These calculated values have been blurred a little, so none is exact

{"formula": "Si2N2O", "sg": "Cmc21", "case": "vacancy of O next to a vacancy of O", "xc": "approximate HSE06 hybrid DFT", "remark": "v_O–v_O(+4) may not be converged", "(+4/+2) charge transition level below the CBM [eV]": 6.2}
{"formula": "zircon-type hafnium(IV) silicate", "case": "P-N pair (P_Si–N_O)", "xc": "approximate HSE06 hybrid DFT", "remark": "N_O–P_Si(+5) may not be converged", "(+5/+2) charge transition level below the CBM [eV]": 6.64}
{"formula": "cubic calcium difluoride", "case": "F-F pair (F_i–F_i)", "xc": "approximate HSE06 hybrid DFT", "(−1/−2) charge transition level below the CBM [eV]": 7.31}